| compound | symmetry | method | E_f [eV/atom] |
|---|---|---|---|
| Y2CoPtO6 | P21/c | ML-r²SCAN | -2.42 |